Compound, Space group, Case, Functional, Remark, Result
CdAlSbSe, R3m, "selenium-on-antimony antisite (Se_Sb), growth conditions most conducive to defect formation", ML-r2SCAN+rVV10 with HSE06 band edges, further charges may be stable, formation energy with Fermi level in mid gap 0.40 eV
Ga₅P₃Se₃, Pmm2, "substitutional nitrogen on the selenium site (N_Se), growth conditions most conducive to defect formation", ML-r2SCAN+rVV10 with HSE06 band edges, further charges may be stable, formation energy with Fermi level in mid gap 1.64 eV
Ba2ZnMoO6, Fm-3m, "Nb on Mo's site, in the growth that favours it most", ML-r2SCAN with HSE06 band edges, further charges may be stable, formation energy with Fermi level in mid gap 0.94 eV
CaTi2O5, Pbam, "F on O's site, in the growth that favours it most", ML-r2SCAN with HSE06 band edges, further charges may be stable, formation energy with Fermi level in mid gap -1.39 eV
Cu₂MgSnSe₂S₂, Fmm2, "sulfur monovacancy (V_S), growth conditions most conducive to defect formation", ML-r2SCAN with HSE06 band edges, further charges may be stable, formation energy with Fermi level in mid gap 1.27 eV
Cu2MgSiTe4, I-42m, "Pm on Te's site, in the growth that favours it most", ML-r2SCAN+rVV10 with HSE06 band edges, further charges may be stable, formation energy with Fermi level in mid gap 3.62 eV
trirutile zinc antimonate, -, "substitutional copper on the zinc site (Cu_Zn), growth conditions most conducive to defect formation", ML-r2SCAN with HSE06 band edges, further charges may be stable, formation energy with Fermi level in mid gap 0.02 eV
Cs6Pb5InBr18, P1, "Pb vacancy, in the growth that favours it most", ML-r2SCAN+rVV10 with HSE06 band edges, further charges may be stable, formation energy with Fermi level in mid gap 0.32 eV
Bi₄As₂Se₃, P-3m1, substitutional tellurium on the bismuth site (Te_Bi), "an ML model of the study of a defect (r2SCAN+rVV10, against HSE06's band edges)", further charges may be stable, "defect's formation energy in mid-gap, under the growth that favours it 0.29 eV"
krieselite (Al₂GeO₄F₂), -, "substitutional sulfur on the fluorine site (S_F), growth conditions most conducive to defect formation", ML-r2SCAN with HSE06 band edges, further charges may be stable, formation energy with Fermi level in mid gap 3.78 eV
CdCa₄S₅, R3m, "interstitial sulfur (Sᵢ), growth conditions most conducive to defect formation", ML-r2SCAN with HSE06 band edges, further charges may be stable, formation energy with Fermi level in mid gap 1.02 eV
Ge8Se7Te, P-1, "interstitial Li, in the growth that favours it most", ML-r2SCAN+rVV10 with HSE06 band edges, further charges may be stable, formation energy with Fermi level in mid gap 0.94 eV
Nb₂O₅ (niobia), Cm, "substitutional fluorine on the oxygen site (F_O), growth conditions most conducive to defect formation", ML-r2SCAN with HSE06 band edges, further charges may be stable, formation energy with Fermi level in mid gap -0.94 eV
Zr3TiO8, I-42m, "Al on Zr's site, in the growth that favours it most", ML-r2SCAN with HSE06 band edges, further charges may be stable, formation energy with Fermi level in mid gap 0.52 eV
Ga2SbAs, I-42d, "Mg on Ga's site, in the growth that favours it most", ML-r2SCAN+rVV10 with HSE06 band edges, further charges may be stable, formation energy with Fermi level in mid gap 0.45 eV
TlCu₃ZnS₃, Pmm2, "substitutional tin on the thallium site (Sn_Tl), growth conditions most conducive to defect formation", ML-r2SCAN with HSE06 band edges, further charges may be stable, formation energy with Fermi level in mid gap 0.95 eV